Within ML-r2SCAN+rVV10 with HSE06 band edges, Au(111) on ZnWO4(010) (wolframite structure) is found to have an n-type SBH of 1.33 eV. Within ML-r2SCAN+rVV10 with HSE06 band edges, a film of copper (001) on titanium dioxide (001) (anatase type) is found to have an n-type SBH of 0.16 eV. Within ML-r2SCAN+rVV10 with HSE06 band edges, a film of palladium (111) on rock salt-type potassium chloride (110) is found to have an n-type SBH of 3.06 eV. Within ML-r2SCAN+rVV10 with HSE06 band edges, a film of antimony (0001) on SnO2-ended cubic perovskite-type barium stannate (001) is found to have an n-type SBH of 0.13 eV. Within ML-r2SCAN+rVV10 with HSE06 band edges, a film of CuPd (110) on fluorite-type cadmium fluoride (111) is found to have an n-type SBH of 0.77 eV. Within ML-r2SCAN+rVV10 with HSE06 band edges, a film of ruthenium (0001) on titanium dioxide (001) (brookite type) is found to have an n-type SBH of 0.75 eV. a film of cobalt aluminide (110) on orthorhombic perovskite-type lanthanum gallate (010) was studied in ML-r2SCAN+rVV10 with HSE06 band edges, where its n-type SBH equals 2.45 eV. a film of platinum (111) on scheelite-type lead tungstate (001) was studied in ML-r2SCAN+rVV10 with HSE06 band edges, where its n-type SBH equals 2.17 eV. Within ML-r2SCAN+rVV10 with HSE06 band edges, a film of silver (001) on scheelite-type strontium molybdate (112) is found to have an n-type SBH of 0.98 eV. Re(0001) on Si2N2O(110) (sinoite structure) was studied in ML-r2SCAN+rVV10 with HSE06 band edges, where its n-type SBH equals 4.09 eV. Within ML-r2SCAN+rVV10 with HSE06 band edges, Au(001) on BaSO4(001) (baryte structure) is found to have an n-type SBH of 4.77 eV. Within ML-r2SCAN+rVV10 with HSE06 band edges, TiAl(101) on NaCl(110) (rock salt structure) is found to have an n-type SBH of 1.69 eV. Within ML-r2SCAN+rVV10 with HSE06 band edges, a film of palladium (001) on zircon-type yttrium phosphate (100) is found to have an n-type SBH of 4.22 eV. a film of nickel (111) on carbon (001) (diamond type) was studied in ML-r2SCAN+rVV10 with HSE06 band edges, where its n-type SBH equals 4.44 eV. Within ML-r2SCAN+rVV10 with HSE06 band edges, a film of nickel monoaluminide (110) on K-ended cubic perovskite-type potassium magnesium fluoride (001) is found to have an n-type SBH of 4.36 eV. Within ML-r2SCAN+rVV10 with HSE06 band edges, a film of zinc (0001) on monoclinic tungsten trioxide-type tungsten trioxide (−101) is found to have an n-type SBH of 0.11 eV.